These calculated values have been blurred a little, so none is exact

Q: What does approximate r2SCAN give for mobile interstitial H carrying total charge -1 in rhombohedral LaAlO3?
A: The kinetic barrier to long-range diffusion (within the (0 0 1) plane) is 1.32 eV.

Task: estimate the approximate HSE06 result for a nearest-neighbor pair of W on the In site and a Mg atom occupying a Zn site in crystalline InGaZnO4, with Ga and Zn ordered in rows.
Answer: neutral binding energy -0.03 eV

Task: estimate the approximate HSE06 result for the C-on-O substitution adjacent to an empty O lattice site in m-HfO2 (remark: at or just beyond a band edge in HSE06).
Answer: transition level above valence band (-2/-3) 5.71 eV

Q: What does approximate HSE06 give for the Be-on-Si substitution in the first coordination shell of Mg occupying one Si site in 4H-SiC?
A: The energy gain upon Be_Si(-1) + Mg_Si(0) → Be_Si–Mg_Si(-1) is 0.4 eV.

Task: estimate the approximate HSE06 result for the nearest-neighbour pair of an extra H atom between lattice sites and substitutional Al on the Hf site in Hf0.5Zr0.5O2 in hafnia's polar orthorhombic form, with Hf and Zr in alternate (001) planes.
Answer: Fermi-level-dependent binding energy at the conduction band's bottom 0.35 eV

Task: estimate the approximate HSE06 result for O on the Se sublattice paired with a single N atom replacing Se at nearest-neighbour distance in 2H-WSe2.
Answer: binding energy with pair and constituents neutral -0.06 eV

Q: What does approximate HSE06 give for Si substituting for As paired with Mg occupying one Ga site at nearest-neighbour distance in zinc-blende GaAs in F-43m?
A: The association energy for Mg_Ga(-1) + Si_As(-1) → Mg_Ga–Si_As(-2) is -0.68 eV.

Task: estimate the approximate HSE06 result for S at a C site beside O substituting for C in C in Fd-3m (remark: O_C–S_C(-1) has rearranged away from the named sites).
Answer: binding energy (positive if they attract) (O_C(-1) + S_C(0) → O_C–S_C(-1)) 5.71 eV

Q: What does approximate HSE06 give for a complex of Ga at an Al site and Ti substituting for Al in wurtzite AlN?
A: The binding energy (positive if they attract) (between neutral defects) is -0.46 eV.

Q: What does approximate HSE06 give for the F_O-V_Si pair in α-quartz SiO2?
A: The transition level for 0/-1 relative to the VBM is 3.61 eV.

Task: estimate the approximate HSE06 result for a vacancy of Ga next to interstitial H in beta-Ga2O3 in C2/m (remark: v_Ga–H_i can rearrange into a lower defect; v_Ga can rearrange into a lower defect).
Answer: binding energy, neutral complex from neutral partners 4.74 eV

Task: estimate the approximate HSE06 result for the 1NN complex of one P atom in place of a host Si atom with the H interstitial in β-Si3N4.
Answer: binding energy for P_Si(+1) + H_i(+1) → P_Si–H_i(+2) -0.93 eV

Q: What does approximate HSE06 give for a complex of the Si-on-B substitution and C on the N sublattice at nearest-neighbour separation in BN in F-43m?
A: The binding energy, neutral complex from neutral partners is 5.54 eV.

Task: estimate the approximate HSE06 result for a complex of a vacant Ga site and an extra, interstitial H atom in wurtzite GaN in P63mc.
Answer: -1/-2 level relative to the VBM 1.41 eV

Task: estimate the approximate HSE06 result for Mg on the Ti sublattice as a nearest neighbour of the H interstitial in anatase TiO2 (remark: the host may rearrange around Mg_Ti–H_i(+1)).
Answer: +1/-1 ionization level above the VBM 1.17 eV

Task: estimate the approximate HSE06 result for F on the O site beside Al in place of one Y atom in cubic Y2O3 in Ia-3.
Answer: binding energy, neutral complex from neutral partners 0.17 eV

Task: estimate the approximate HSE06 result for a vacancy of Te next to a vacancy of Te in ZnTe in F-43m (remark: v_Te–v_Te can rearrange into a lower defect; v_Te can rearrange into a lower defect).
Answer: energy gain upon v_Te(0) + v_Te(0) → v_Te–v_Te(0) 0.29 eV

Q: What does approximate HSE06 give for a vacancy of S next to interstitial H in 2H-MoS2?
A: The binding energy for E_F pinned at the conduction band's bottom is 1.41 eV.

Task: estimate the approximate HSE06 result for the As_Si-C_i complex in silicon.
Answer: E(+1/0) − E_VBM 0.56 eV

Task: estimate the approximate HSE06 result for La on Ca's site next to interstitial F in fluorite CaF2 (remark: the host may rearrange around La_Ca–F_i(-1)).
Answer: 0/-1 level, VBM-referenced 9.26 eV

Q: What does approximate HSE06 give for a complex of a vacancy on the Zn site and a vacant Zn site in zinc-blende ZnSe in F-43m (remark: v_Zn–v_Zn(0) can rearrange into a lower defect; the host may rearrange around v_Zn–v_Zn(0); v_Zn–v_Zn can rearrange into a lower defect)?
A: The binding energy of the 0 complex is 1.45 eV.

Q: What does approximate HSE06 give for Cu replacing a Zn atom next to substitutional In on the Zn sublattice in wurtzite ZnO?
A: The pair binding energy (Cu_Zn(0) + In_Zn(+1) + e⁻ → Cu_Zn–In_Zn(0)) is 0.65 eV.

Q: What does approximate HSE06 give for the first-neighbour pair formed by one La atom in place of a host Al atom and substitutional C on the O site in alpha-Al2O3 (remark: C_O–La_Al(-2) has rearranged away from the named sites)?
A: The E_C − ε(-1/-2) is 2.67 eV.

Q: What does approximate HSE06 give for migration of interstitial Au in LiTaO3 in R3c (rhombohedral, charge +1) (remark: The r2SCAN search in 80 sites also met a path whose top is at only about 1.3 eV)?
A: The diffusion barrier (within the (0 0 1) plane) is 1.28 eV.